According to ML-r2SCAN, LaCuZn intermetallic [P6₃/mmc] has an electrical resistivity at 300 K of 48 μΩ cm.
At the ML-r2SCAN level, Mn₄Ni₁₅Zn intermetallic [P4/mmm] shows an electrical resistivity at 300 K of 6.6 μΩ cm.
According to ML-PBEsol+SOC, Ga₂Os₉PdPt₄ intermetallic [C2/m] has an electrical resistivity at 300 K of 45.5 μΩ cm.
At the ML-r2SCAN level, the yttrium nitride Y₃N₂ [Pnma] shows an electrical resistivity at 300 K of 52 μΩ cm.
According to ML-r2SCAN, the barium antimonide Ba₄Sb [R3̄m] has an electrical resistivity at 300 K of 91 μΩ cm.
At the ML-r2SCAN level, Sc₄PTe [P4/nmm] shows an electrical resistivity at 300 K of 57 μΩ cm.
According to ML-r2SCAN, the lanthanum iridium carbide LaIrC₂ [P4₁] has an electrical resistivity at 300 K of 91 μΩ cm.
According to ML-r2SCAN, Hf2MoN2 [C2] has an electrical resistivity at 300 K of 23.2 μΩ cm.